Surrogate-model predictions

estimated r²SCAN+rVV10 gives R-3m Bi(0001) on R-3m KYS2(10-14) (remark: this method failed a lab check: work of separation) an ideal work of separation (W_sep) of 0.34 J/m^2.

estimated r²SCAN+rVV10 predicts that I4/m Nb5Se4(100) on F-43m AlP(110) (remark: this method failed a lab check: work of separation) has an ideal work of separation (W_sep) of 0.41 J/m^2.

estimated r²SCAN+rVV10 predicts that Pm-3m LuMg(100) on I41/amd YSi2(001) has an ideal work of separation (W_sep) of 3.16 J/m^2.

estimated r²SCAN+rVV10 predicts that fcc Ag(100) deposited on cubic LaRu2(111) has an ideal work of separation (W_sep) of 1.94 J/m^2.